calcium lanthanum oxide (Ca₃La₄O₉) (R32)
functional: ML-DFT-HSE06
reflectance below the gap: 0.098

Sr4Ni3Au (Pmm2)
functional: ML-DFT-r2SCAN
remark: probably metallic, and in good metals electrons carry most of the heat
minimum lattice thermal conductivity: 0.428 W/(m K)

copper cobalt scandium oxide (Cu₅CoSc₆O₁₃) (Amm2)
functional: ML-DFT-r2SCAN
magnetic moment: 0.001 μB per atom

Pt2TiO6 (C2/c)
functional: ML-DFT-HSE06
reflectance below the gap: 0.193

zirconium molybdenum gallium carbide (Zr₃MoGa₂C₂) (P3m1)
functional: ML-DFT-r2SCAN
least unscreened plasma energy over polarisations: 2.00 eV

cubic calcium fluoride (110) grown on cubic copper(111), lattice match 3
functional: ML-r2SCAN+rVV10
shortest distance across: 2.22 Å

C₂₆H₃₆Fe₂Ho₂S₆ (P1̄)
functional: ML-r2SCAN + spin-orbit coupling
conduction spin splitting: 0.0 meV

Mo-terminated trimolybdenum silicide (110) (A15 type) covered by tin(100)
functional: ML-r2SCAN+rVV10
remark: this method failed a lab check
contact angle: 0 degrees

Cs2Al2As2O7 (R-3)
functional: ML-DFT-r2SCAN
highest polar longitudinal frequency: 978 cm-1

C8H8Cu2Mo4Si4S13 (P-1)
functional: ML-r2SCAN+rVV10
distance to the next conduction band: 0.03 eV

Y2Zn2O3Se2 (I-4m2)
functional: ML-DFT-HSE06
estimated least direct gap: 2.98 eV

PdY₄TeSe₂ (P2/m)
functional: ML-r2SCAN+rVV10
width of hyperbolic range: 0.000 eV

Mo₂Cr₂ZnAs₃O₁₅ (C2/c), neutral V(Cr) defect, Cr-rich
functional: ML-r2SCAN+U
change of net moment: 0.66 μB

trigonal silver subfluoride (011̄1) grown on trigonal MgO₂H₂(0001)
functional: ML-r2SCAN+rVV10
interface dipole: 1.48 eV

intermetallic CaIr₂Ga₅ (I4/mmm)
functional: ML-DFT-r2SCAN
transverse sound speed: 2.17 km/s

tin rubidium oxide (Sn₃RbO₆) (R3̄), neutral V(O) defect
functional: ML-DFT-r2SCAN
change of the net moment by a vacancy: -0.003 μB